Predictions of a model fitted to DFT for known or invented materials (not simulated directly).

- Gd2O4 (C2/m, no. 12): ML-r²SCAN slope of Eg versus pressure 15 meV/GPa
- GeLaSe3 (P21/c, no. 14), absolute temperature 300 K: ML-r²SCAN constant-volume volumetric heat capacity ρc_v 1.46 MJ/(m³ K)
- Al5Ir3Sr2 (Ibam, no. 72): ML-r²SCAN spectral reflectance R(λ) at 550 nm 48.4 %
- F2HNa (R-3m, no. 166): ML-r²SCAN stiffness coefficient c33 54 GPa
- BaDy2MnSe5 (I4/mcm, no. 140): ML-r2SCAN+rVV10 energy of the next same-spin conduction band above the lowest conduction band 0.33 eV
- BeCsI2KTe (C2/m, no. 12): ML-r2SCAN+rVV10 shifted to the HSE06 gap long-wavelength refractive-index anisotropy 0.076
- Ca2CuPt3 (Fm-3m, no. 225): ML-r²SCAN ε2 at 633 nm 18.9
- AlMg3PRu3Si (I4mm, no. 107): ML-r²SCAN luminous transmittance of a 10 nm thick film 26.3 %